Machine-learning estimates, not calculations

The N_O-Na_i complex in bixbyite Sc2O3 was studied in surrogate HSE06, where its charge-neutral pair binding energy equals 3.83 eV.

The nearest-neighbour pair of B occupying one Zn site and Li substituting for Zn in zinc-blende ZnSe was studied in ML-estimated HSE06, where its binding energy (positive if they attract) (B_Zn(+1) + Li_Zn(-1) → B_Zn–Li_Zn(0)) equals 0.52 eV.

Within surrogate HSE06, Al at a site normally held by Hf paired with K on the Hf sublattice at nearest-neighbour distance in monoclinic HfO2 is found to have a binding energy (positive if they attract) (between neutral defects) of 2.33 eV.

The nearest-neighbour configuration of one Li atom in an interstitial position and a single Ge atom replacing La in hexagonal La2O3 was studied in estimated HSE06, where its fixed-charge binding energy (q = -2) equals 1.09 eV.